Estimates for ideal, clean interfaces

According to estimated r²SCAN+rVV10, AgMg(110) in contact with Ga2O3(0001) (corundum type) (remark: this method failed a lab check: a work of adhesion's change between two substrates) has a W_sep of 2.21 J/m^2.
At the estimated r²SCAN+rVV10 level, orthorhombic SrCaGe(100) covered by cubic ZrRu(110) (remark: this method failed a lab check: work of separation) shows a W_sep of 1.59 J/m^2.
At the estimated r²SCAN+rVV10 level, face-centered cubic Rh(100) covered by tetragonal Zr9S2(001) shows a W_sep of 5.44 J/m^2.
According to estimated r²SCAN+rVV10, hexagonal close-packed Lu(10-11) covered by cubic TiRu(100) has a W_sep of 4.77 J/m^2.
At the estimated r²SCAN+rVV10 level, trigonal Si3N4(10-10) covered by B2 ThTe(110) (remark: this method failed a lab check: work of separation) shows a W_sep of 2.42 J/m^2.
At the estimated r²SCAN+rVV10 level, orthorhombic BaPdS2(110) covered by TiSi2(001) [Cmcm] (remark: this method failed a lab check: work of separation) shows a W_sep of 0.74 J/m^2.
At the estimated r²SCAN+rVV10 level, cubic Fe(100) covered by tetragonal Hf2Si(001) shows a W_sep of 5.07 J/m^2.
According to estimated r²SCAN+rVV10, trigonal BaMg2As2(10-11) covered by high-temperature BaSiO3(001) has a W_sep of 0.59 J/m^2.
At the estimated r²SCAN+rVV10 level, monoclinic XeF3(10-1) covered by tetragonal PdHg(110) (remark: this method failed a lab check: work of separation) shows a W_sep of 1.12 J/m^2.
At the estimated r²SCAN+rVV10 level, Mg(0001) in contact with molybdenum disilicide-type WSi2(110) (remark: this method has passed no lab check, and failed one on pairs that react) shows a W_sep of 2.1 J/m^2.
At the estimated r²SCAN+rVV10 level, tetragonal NbAs(103) covered by tetragonal MnIr(112) shows a W_sep of 2.99 J/m^2.
According to estimated r²SCAN+rVV10, P63/mmc BaAgP(10-10) on I-42d CuPN2(101) has a W_sep of 2.12 J/m^2.
At the estimated r²SCAN+rVV10 level, hexagonal Sr(10-11) covered by cubic ZrC(100) shows a W_sep of 1.44 J/m^2.
At the estimated r²SCAN+rVV10 level, hexagonal Sr(10-10) covered by CsCl-type YbPd(111) shows a W_sep of 2.04 J/m^2.
According to estimated r²SCAN+rVV10, orthorhombic PtF4(010) covered by face-centered cubic Pt(111) (remark: this method failed a lab check: work of separation) has a W_sep of 1.2 J/m^2.
At the estimated r²SCAN+rVV10 level, monoclinic Y2GeO5(20-1) covered by CrB-type TaB(001) (remark: this method failed a lab check: work of separation) shows a W_sep of 2.01 J/m^2.
According to estimated r²SCAN+rVV10, K(110) in contact with ruthenium diboride-type OsB2(210) (remark: this method has passed no lab check, and failed one on pairs that react) has a W_sep of 1.35 J/m^2.
According to estimated r²SCAN+rVV10, face-centered cubic Pt(110) covered by tetragonal Nb3Si2(110) has a W_sep of 6.14 J/m^2.
According to estimated r²SCAN+rVV10, half-Heusler LiAlGe(110) covered by bct In(110) (remark: this method failed a lab check: work of separation) has a W_sep of 1.03 J/m^2.
At the estimated r²SCAN+rVV10 level, tetragonal Ta3B2(110) covered by β-Co(100) shows a W_sep of 4.66 J/m^2.
According to estimated r²SCAN+rVV10, I4/mmm La2O2Te(101) on Cmc21 Cs2Se3(110) has a W_sep of 0.53 J/m^2.
At the estimated r²SCAN+rVV10 level, orthorhombic MoO3(100) covered by oP10-CrB4(101) (remark: this method failed a lab check: work of separation) shows a W_sep of 1.79 J/m^2.
According to estimated r²SCAN+rVV10, Pm-3m CsBr(110) on R-3m CaCN2(01-12) has a W_sep of 0.3 J/m^2.
According to estimated r²SCAN+rVV10, cubic TmMg(100) covered by cubic YPt3(110) has a W_sep of 4.57 J/m^2.